Values estimated by a neural network for known or invented materials (not simulated directly).

Compound & Space group & Method & Phonon free energy F_ph(100 K) [meV per atom] \\
\hline
Zn15Ir & Pm-3m & ML-r2SCAN meta-GGA & 19.5 \\
ordered ZnTe₀.₈S₀.₂ & P3m1, no. 156 & ML-r2SCAN+rVV10 & 19.3 \\
AgInSc2O4 & P-6m2 & ML-r2SCAN meta-GGA & 52.7 \\
AcCrCo3Si3 & Pnma & ML-r2SCAN meta-GGA & 42.2 \\
Dy(TeO3)Cl & Pnma & ML-r2SCAN meta-GGA & 48.9 \\
Sr₂NI (strontium nitride iodide) & R3̄m, no. 166 & ML-r2SCAN+rVV10 & 23.6 \\
Ti₃Cr₅Li₄O₁₆ & R32, no. 155 & ML-r2SCAN+U & 74.4 \\
F₂ZnSe₂O₆ & R3̄m, no. 166 & ML-r2SCAN meta-GGA & 66.6 \\
SnCaSe₂ & I4₁/amd, no. 141 & ML-r2SCAN meta-GGA & 13.7 \\
CaH2 & Pbcn & ML-r2SCAN meta-GGA & 117.5 \\
LiHF₂ (lithium hydrogen fluoride) & P1̄, no. 2 & ML-r2SCAN meta-GGA & 106.8 \\
Cd₃₀CuCaO₃₂ & P4/mmm, no. 123 & ML-r2SCAN meta-GGA & 42.1 \\
Ca3Ge4P6 & P21/m & ML-r2SCAN meta-GGA & 36.7 \\
La3HgBS7 & Cmme & ML-r2SCAN meta-GGA & 34.6 \\
Nb₇Ta₇Ac₃N₁₆ & Cm, no. 8 & ML-r2SCAN meta-GGA & 61.1 \\
NaScO₂ & P6₃/mmc, no. 194 & ML-r2SCAN meta-GGA & 60.8 \\
Rb6GaAs3 & P21/m & ML-r2SCAN+rVV10 & 5.2 \\
AlDy₃S₆ & Cmc2₁, no. 36 & ML-r2SCAN meta-GGA & 35.8 \\
PtCdZnO₄ & I4̄, no. 82 & ML-r2SCAN+U & 60.7 \\
CaB12H12 & P31c & ML-r2SCAN meta-GGA & 190.0 \\
CsBS₂O₈ & P2₁2₁2₁, no. 19 & ML-r2SCAN meta-GGA & 99.4 \\
WBaSiO₅ & C2/c, no. 15 & ML-r2SCAN+U & 71.8 \\
MgCu2GeTe2O2 & P4/mmm & ML-r2SCAN+rVV10 & 33.4 \\
ZrRhCa₂S₆ & P2₁/c, no. 14 & ML-r2SCAN meta-GGA & 35.3 \\